Approximate values from a learned model:

crystal & space group & case & method & ionization potential [eV] \\
\hline
Mg3As2O8 & C2/c & (110) surface, from the bulk band edges & ML-DFT (r2SCAN) & 8.14 \\
orthorhombic Sr3SiF2(010) surface & Fddd & from the bulk band edges & ML-hybrid DFT (HSE06) & 2.39 \\